monolayer ZrSe2 on Ir(110); ML-r²SCAN+rVV10 with HSE06 band edges (remark: this method failed a lab check); electron barrier: 0.48 eV
Ir(111)/MoSSe monolayer (S side down); ML-r²SCAN+rVV10 with HSE06 band edges (remark: this method failed a lab check); electron barrier: 0.71 eV
As(0001)/TiS₃ monolayer; ML-r²SCAN+rVV10 with HSE06 band edges (remark: this method failed a lab check); electron barrier: 0.28 eV
RuAl(110)/phosphorene monolayer; ML-r²SCAN+rVV10 with HSE06 band edges (remark: this method failed a lab check); electron barrier: 0.43 eV